These notes report only estimates from a machine-learned model of what the named methods would give, not calculations or measurements. Some random noise has been added.

The entry for the C_i defect sitting between the a-Hf$_{0.6}$Mg$_{0.4}$O$_{1.6}$ film and the Si(001) surface (remark: an idealized interface; a learned potential made the glass) records the estimated r2SCAN segregation energy (dopant energy at the best interface site minus that inside the semiconductor) as about -1.59 eV.
Q: What is the estimated r2SCAN solute segregation energy (energy with the dopant at its preferred interface site less that with it in the semiconductor) for silver at an interstitial site at the boundary between Si(001) and a film of Bi (remark: an idealized interface)? A: -1.97 eV.
The predicted segregation energy per atom (most stable interface position minus a position inside the semiconductor) for the Mo/Si(111) heterointerface hosting the indium-on-Si substitution (remark: an idealized interface), using estimated r2SCAN, is -1.9 eV.
The estimated r2SCAN functional places the segregation energy (dopant energy at the best interface site minus that inside the semiconductor) for a substitutional bismuth atom at the SiGe(001) face beneath a layer of Pd$_3$P (remark: an idealized interface) at -1.3 eV.
In estimated r2SCAN, the interface segregation energy (referenced to the dopant inside the semiconductor, negative if the best interface site attracts it) associated with a single platinum interstitial at the buried interface of a-TaYO$_4$-covered Si(001) (remark: an idealized interface; a learned potential made the glass) is about -0.82 eV.
Density functional theory with estimated r2SCAN puts the energy of segregation (dopant at the optimal interface site minus dopant in the semiconductor) for the TaNi$_2$Ga/Si(110) heterointerface hosting interstitial lithium (remark: an idealized interface) at -0.59 eV.
If you need the bulk-to-interface transfer energy (dopant energy at the best interface site minus that in the semiconductor) for the Be_Si substitutional defect at the junction of PdSn$_3$ and Si(110) (remark: an idealized interface), estimated r2SCAN gives -1.4 eV.
Estimated r2SCAN | an interstitial ruthenium atom at the interface that Si(111) forms with Rh (fcc) (remark: an idealized interface) | best-site segregation energy (interface minus semiconductor interior) | -2.8 eV
Result for gallium on the Si sublattice where YGe meets Si(110) (remark: an idealized interface), estimated r2SCAN level, interface segregation energy (lowest-energy interface site minus semiconductor bulk site): -0.64 eV.
Estimated r2SCAN puts the segregation energy (dopant energy at the best interface site minus that inside the semiconductor) for interstitial sulfur at the plane of contact between GdSi$_2$ and Ge(001) (remark: an idealized interface) at -4.6 eV.
Result for aluminum on a host lattice site at the junction of Pt$_3$Si and SiGe(110) (remark: an idealized interface), estimated r2SCAN level, segregation energy (final minus initial energy as the dopant leaves the semiconductor interior for the best interface site): -1.4 eV.
